Surrogate-model predictions

We ran estimated HSE06 on interstitial fluorine beside chlorine in place of one selenium atom in 2H-WSe2 [P63/mmc] and found that its complex binding energy with E_F at the conduction band's bottom is 0.5 eV.